These calculated values have been blurred a little, so none is exact.

In this work, the n-type barrier height for an IrGa contact to β-Ga₂O₃(001) (remark: this method failed its lab check) at the approximate r2SCAN with HSE06 band edges level is about 1.0 eV.
In the case of Ge-site As neighboring O-site F in argutite (germanium(IV) oxide), the E_c − ε(+2/0) from approximate HSE is 1.24 eV.
Our approximate r²SCAN estimate of the segregation energy E_seg from the In₀.₅Ga₀.₅P interior for Te replacing As or P at the interface of In₀.₅Ga₀.₅P grown on GaAs(001) (areal density 1.56 × 10¹⁴ cm⁻²) is 0.02 eV.
The entry for a Σ11(332) grain boundary in Mo with O for its roomy atom records the approximate r²SCAN ΔE_seg per defect as about -0.65 eV.
The short answer is that the approximate HSE E_c − ε(-3/-4) for Ga-site Mg neighboring a vacant Ga site in gallium mononitride (remark: Mg_Ga–v_Ga(-4) may not be converged; Mg_Ga–v_Ga can rearrange into a lower defect) is about 0.06 eV.
Q: What is the approximate r2SCAN (VASP, on a learned potential's structure, coarse mesh) ΔE_seg per defect for a Σ11(113) grain boundary in Mo with B in hole 1? A: -4.01 eV.
Within approximate r²SCAN, the GB segregation free energy for Mo alloyed with Pb (T = 650 K) comes to about -1.3 eV.
Going by approximate HSE, the barrier to long-range migration in three dimensions for diffusion of the Zn_Mg-Va_Mg complex in magnesium monoxide (q = -2) (remark: 1 of the search's elastic bands or relaxations gave no result, which could hide a lower path) should be 1.8 eV.
Within approximate PBE0, the metastable ε(+3/+2) − E_v for O-site Cl neighboring Zr-site Ge in monoclinic zirconium(IV) oxide (P2₁/c) comes to 0.3 eV.
At the approximate r²SCAN level, the GB segregation free energy for Zn in Co at 550 K is -0.42 eV.
